Estimated by a model fitted to DFT

{"formula": "Pna2₁ MgSiN₂(010) on a P2/c YTaO₄(001) substrate", "xc": "ML-r2SCAN+rVV10", "work of separation W_sep [J/m^2]": 2.84}
{"formula": "I-42m V₃S(110) on a Fm-3m Mg₂Si(111) substrate", "xc": "ML-r2SCAN+rVV10", "remark": "this method failed a lab check: work of separation", "work of separation W_sep [J/m^2]": 1.49}